Estimated by a model fitted to DFT

At the ML-estimated HSE06 hybrid DFT level, Al on In's site next to Al on In's site in InGaZnO4 (space group P2/m) (an ordered alloy) (remark: shallow levels aren't counted) shows a (+/0) level's depth below the conduction band minimum of 2.71 eV.
According to ML-estimated HSE06 hybrid DFT, Zn interstitial migration in corundum Al<sub>2</sub>O<sub>3</sub> (net charge 0) has a migration barrier of 1.5 eV.
According to ML-predicted HSE06 hybrid DFT, the Sb<sub>Ga</sub>–V<sub>O</sub> complex in monoclinic Ga<sub>2</sub>O<sub>3</sub> (remark: shallow levels aren't counted) has a (+/0) level's depth below the conduction band minimum of 0.75 eV.
According to surrogate HSE06 hybrid DFT, Te on Si's site next to interstitial Co in diamond cubic Si (space group Fd-3m) (remark: shallow levels aren't counted) has a (2+/+) level relative to the valence band maximum of 0.33 eV.
At the estimated HSE06 hybrid DFT level, the As<sub>Ge</sub>–O<sub>Si</sub> complex in zinc-blende Si<sub>0.5</sub>Ge<sub>0.5</sub> (space group #216) (an ordered alloy) (remark: shallow levels aren't counted) shows a (+/0) level relative to the valence band maximum of 0.66 eV.
According to ML-HSE06 hybrid DFT, Br migration by the interstitial mechanism in ZnSe (space group F-43m) (zinc-blende, charge +3) has a migration barrier of 1.17 eV.
At the estimated HSE06 hybrid DFT level, Ag on Si's site next to Al on Si's site in beta-Si3N4 (space group P63/m) shows a binding energy E<sub>b</sub> for Ag<sub>Si</sub><sup>3-</sup> + Al<sub>Si</sub><sup>-</sup> -> (Ag<sub>Si</sub>-Al<sub>Si</sub>)<sup>4-</sup> (positive = bound) of -1.62 eV.
At the ML-predicted HSE06 hybrid DFT level, the Ba<sub>Zr</sub>–Li<sub>Zr</sub> complex in monoclinic ZrO<sub>2</sub> (space group #14) shows a binding energy E<sub>b</sub> for neutral pair from neutral constituents (positive = bound) of 2.1 eV.
According to ML-estimated HSE06 hybrid DFT, Ga on C's site next to interstitial vanadium (V, which isn't a vacancy) in 3C-SiC (space group F-43m) has a binding energy E<sub>b</sub> for Ga<sub>C</sub><sup>-</sup> + vanadium<sub>i</sub><sup>2+</sup> -> (Ga<sub>C</sub>-vanadium<sub>i</sub>)<sup>+</sup> (positive = bound) of 1.75 eV.
According to ML-predicted HSE06 hybrid DFT, the In<sub>Y</sub>–H<sub>i</sub> complex in C-type Y<sub>2</sub>O<sub>3</sub> (remark: shallow levels aren't counted) has a (+/-) level's depth below the conduction band minimum of 2.13 eV.
According to ML-predicted r2SCAN meta-GGA, Se interstitial migration in bixbyite Sc<sub>2</sub>O<sub>3</sub> (doubly negative) has a migration barrier of 1.82 eV.
According to ML-predicted HSE06 hybrid DFT, the Lu<sub>Hf</sub>–Nb<sub>Hf</sub> complex in polar orthorhombic HfO<sub>2</sub> (space group #29) (remark: shallow levels aren't counted) has a (+/0) level relative to the valence band maximum of 0.43 eV.
At the ML-estimated HSE06 hybrid DFT level, the As<sub>Sn</sub>–Mg<sub>Sn</sub> complex in rutile SnO<sub>2</sub> (space group #136) shows a binding energy E<sub>b</sub> for As<sub>Sn</sub><sup>+</sup> + Mg<sub>Sn</sub><sup>+</sup> -> (As<sub>Sn</sub>-Mg<sub>Sn</sub>)<sup>2+</sup> (positive = bound) of 0.33 eV.
According to ML-predicted HSE06 hybrid DFT, the Ga<sub>Ti</sub>–Lu<sub>Ti</sub> complex in rutile TiO<sub>2</sub> (space group #136) has a binding energy E<sub>b</sub> for neutral pair from neutral constituents (positive = bound) of 0.66 eV.
At the ML-HSE06 hybrid DFT level, Lu on Ge's site next to S on O's site in rutile GeO2 (space group P42/mnm) shows a binding energy E<sub>b</sub> for Lu<sub>Ge</sub><sup>+</sup> + S<sub>O</sub><sup>4+</sup> -> (Lu<sub>Ge</sub>-S<sub>O</sub>)<sup>5+</sup> (positive = bound) of 3.09 eV.
According to ML-predicted r2SCAN meta-GGA, V<sub>C</sub>-mediated Ni<sub>C</sub> diffusion in rock-salt TaC has a migration barrier of 3.9 eV.